Surrogate-model predictions (not simulated directly).

When MgVCuAsO₇ [C2/m] is calculated with ML-r2SCAN and HSE06, the static dielectric constant is 11.7.
When a fluorine self-interstitial (Fᵢ) in AgZnF₅ (silver zinc fluoride) [C2/c] is calculated with ML-HSE06 (remark: further charges may be stable), the (+/0) donor level above the valence band is 0.63 eV.
We ran ML-r2SCAN+rVV10 on the (110) face of antimony(III) chloride (SbCl₃) [P2₁2₁2₁] and found that its surface energy is 0.15 J/m^2.
We ran ML-HSE06 on glassy indium scandium tantalum oxide (In₀.₆₂Sc₀.₂₅Ta₀.₁₃O₁.₆₃) (remark: a learned potential made the glass) and found that its estimated E_g (with band tails) is 3.91 eV.
When Na₈MoWSe₈S₂ [R3̄] is calculated with ML-HSEsol (remark: without LO-TO splitting), the ω_max(Γ) is 401 cm-1.
When crystalline Ti3MoN4 on amorphous ZrO2 with 4.5 O/nm² between them is calculated with ML-r2SCAN (remark: a learned potential made the glass), the unrelaxed W_sep is 4.68 J/m^2.
When Na2Ca9Al [Cmmm] is calculated with ML-r2SCAN, the estimated band gap is 0.00 eV.
When the (110) face of Sc₃Sb (scandium antimonide) [P4₂/n] is calculated with ML-r2SCAN, the adsorption energy E_ads of S at the r2SCAN level is -3.77 eV.
When P42/mnm MnF2(100) on P63/mmc MoTe2(0001), fit 2 is calculated with ML-r2SCAN+rVV10 with HSE06 band edges, the barrier height for holes going from the film to the substrate is -2.13 eV.
We ran ML-r2SCAN+rVV10 on the Ni(ORb)₂ homobilayer (remark: this method failed a lab check) and found that its reversible work of separation per unit interface area is 0.315 J/m^2.
When Pt(111) in contact with W-ended W₂B(001) is calculated with ML-r2SCAN+rVV10 (remark: this method failed a lab check), the interfacial cleavage energy is 5.93 J/m^2.
When the (011̄2) face of TlNiMo₂O₈ (thallium nickel molybdenum oxide) [P3̄m1] (from the bulk band edges) is calculated with ML-HSE06, the ionisation energy is 8.11 eV.
When amorphous As57Ge5Se20Te18 is calculated with ML-HSE06 (remark: a learned potential made the glass), the estimated E_g (without band tails) is 1.66 eV.
We ran ML-r2SCAN with HSE06 band edges on oxygen incorporated on the fluorine sublattice (O_F) in caesium tetrafluoroborate (CsBF₄) [Pnma] (remark: further charges may be stable) and found that its acceptor ionization energy (0/−) is 5.31 eV.
When NaBa₃TaO₆ (sodium barium tantalum oxide) [Cmc2₁] is calculated with ML-r2SCAN, the formation energy is -2.96 eV atom⁻¹.
When melt-quenched amorphous Fe-Y-C (30 at.% Y and 7 at.% C, balance Fe) is calculated with ML-r2SCAN (remark: a learned potential made the glass), the formation energy relative to the pure elements is 0.12 eV atom⁻¹.